Estimates for ideal, clean interfaces

Crystal & Theory & Work of separation [J/m²] \\
\hline
Pm-3m PaIr3(110) on Cmcm ScGe2(010) & surrogate r²SCAN+rVV10 & 4.74 \\